1. Li2MgHfSb2W3O18 in P3: ML-HSE06 hybrid DFT predicted band gap 4.5 eV
2. orthorhombic ordered Cd0.5Zn0.5S in Pmn21: ML-HSE06 hybrid DFT predicted band gap 2.6 eV
3. tetragonal GdCaON in P4/nmm: ML-HSE06 hybrid DFT predicted band gap 1.7 eV
4. monoclinic AgBi2 in C2/m: ML-HSE06 hybrid DFT predicted band gap 0.0 eV